{"compound": "scandium(III) nitride (ScN)", "space_group": "P63mc", "system": "Sc vacancy migration, ion charge: 3, path: the easiest", "method": "ML-r²SCAN on a learned potential's paths", "migration barrier E_m [eV]": 1.96}
{"compound": "LaFeO3", "space_group": "Pnma", "system": "O migration by the vacancy mechanism, charge: -2, path: the easiest", "method": "ML-r²SCAN on a learned potential's paths", "migration barrier E_m [eV]": 0.61}
{"compound": "zinc-blende magnesium telluride", "system": "Mg vacancy migration, ion charge: 2, path: the easiest", "method": "ML-r²SCAN on a learned potential's paths", "migration barrier E_m [eV]": 0.73}
{"compound": "Ra2Mn2OSe2F2", "space_group": "I4/mmm", "system": "interstitial F (F_i) diffusion, ion charge: -1, path: the easiest", "method": "ML-r²SCAN on a learned potential's paths", "migration barrier E_m [eV]": 0.32}
{"compound": "Ba3Ta6O6N8", "space_group": "P-3", "system": "Ba vacancy migration, ion charge: 2, path: the easiest", "method": "ML-r²SCAN on a learned potential's paths", "migration barrier E_m [eV]": 1.92}
{"compound": "BiAlSe3", "space_group": "Ama2", "system": "Se vacancy migration, ion charge: 2, path: the easiest", "method": "ML-r²SCAN+rVV10 on a learned potential's paths", "migration barrier E_m [eV]": 0.98}
{"compound": "La10Se19", "space_group": "P42/n", "system": "interstitial Se (Se_i) diffusion, ion charge: 2, path: the easiest", "method": "ML-HSE06 on a learned potential's paths", "migration barrier E_m [eV]": 0.45}
{"compound": "Te2Ru5GaB2", "space_group": "P4/mbm", "system": "B vacancy migration, path: the easiest", "method": "ML-r²SCAN on a learned potential's paths", "migration barrier E_m [eV]": 2.66}
{"compound": "CaSi2O5", "space_group": "C2/c", "system": "Ca vacancy migration, ion charge: 2, path: the easiest", "method": "ML-r²SCAN on a learned potential's paths", "migration barrier E_m [eV]": 3.35}
{"compound": "Mg2VO4", "space_group": "I41/amd", "system": "interstitial O (O_i) diffusion, ion charge: -2, path: the easiest", "method": "ML-r²SCAN+U on a learned potential's paths", "migration barrier E_m [eV]": 0.15}
{"compound": "RbSbSe2", "space_group": "P-1", "system": "Sb vacancy migration, ion charge: 1, path: the easiest", "method": "ML-r²SCAN+rVV10 on a learned potential's paths", "migration barrier E_m [eV]": 0.74}
{"compound": "gadolinium sesquioxide (Gd2O3)", "space_group": "P-3m1", "system": "Gd vacancy migration, ion charge: 3, path: the easiest", "method": "ML-r²SCAN on a learned potential's paths", "migration barrier E_m [eV]": 2.64}